Output of a DFT surrogate for possibly hypothetical materials (not first-principles results).

When a cubic Li (110)/cubic SrTiO3 (100) junction is calculated with ML-r2SCAN+rVV10 (remark: this method failed a lab check), the interfacial work of separation is 2.14 J/m2. When Cmcm DyCl3(010) on Fm-3m CaF2(110) is calculated with ML-r2SCAN+rVV10 (remark: this method failed a lab check), the interfacial work of separation is 0.23 J/m2.